Machine-learning estimates, not calculations

anatase titanium(IV) oxide, Be_i–C_O / ML-HSE06 (remark: shallow levels aren't counted) / E_c − ε(+6/+2): 0.74 eV